Properties predicted by machine learning for materials that may not exist (not simulated directly):

[ML-r²SCAN with hybrid band edges] amorphous Pr0.9Zn0.1O1.45 on GaN (remark: a learned potential made the glass; this method failed a lab check; 4f levels left out): electron barrier = 1.32 eV
[ML-r²SCAN with hybrid band edges] amorphous Ti0.9Sc0.1O1.95 on InGaSb2 (remark: a learned potential made the glass; this method failed a lab check): electron barrier = 1.48 eV
[ML-r²SCAN with hybrid band edges] ML WS2 with an amorphous BO0.33N0.78 overlayer (remark: a learned potential made the glass; this method failed a lab check): electron barrier = 2.38 eV
[ML-r²SCAN with hybrid band edges] 4H-SiC with an amorphous Ga0.9Al0.1O1.09N0.27 overlayer (remark: a learned potential made the glass; this method failed a lab check): electron barrier = -1.07 eV
[ML-r²SCAN with hybrid band edges] amorphous Y0.8Al0.2O1.5 on InSb (remark: a learned potential made the glass; this method failed a lab check): electron barrier = 3.18 eV
[ML-r²SCAN with hybrid band edges] amorphous AcYO3 on 4H-SiC (remark: a learned potential made the glass; this method failed a lab check): electron barrier = -0.19 eV
[ML-r²SCAN with hybrid band edges] Ga2AsSb with an amorphous Al0.8B0.2O0.91N0.39 overlayer (remark: a learned potential made the glass; this method failed a lab check): electron barrier = 2.69 eV
[ML-r²SCAN with hybrid band edges] 4H-SiC with an amorphous Nb0.7Si0.3O1.43N0.61 overlayer (remark: a learned potential made the glass; this method failed a lab check): electron barrier = -0.32 eV
[ML-r²SCAN with hybrid band edges] amorphous La0.6Pr0.4O0.91N0.39 on Si (remark: a learned potential made the glass; this method failed a lab check; 4f levels left out): electron barrier = 0.72 eV
[ML-r²SCAN with hybrid band edges] amorphous Al0.9Hf0.1O1.55 on Si (remark: a learned potential made the glass; this method failed a lab check): electron barrier = 1.61 eV
[ML-r²SCAN with hybrid band edges] amorphous LaAlO3 on InGaAs2 (remark: a learned potential made the glass; this method failed a lab check): electron barrier = 3.00 eV
[ML-r²SCAN with hybrid band edges] Ge with an amorphous B0.9La0.1O1.5 overlayer (remark: a learned potential made the glass; this method failed a lab check): electron barrier = 4.57 eV